Crystal  Space group  Theory  Bulk modulus [GPa]
BBaS3  P21/c, #14  ML-r2SCAN  28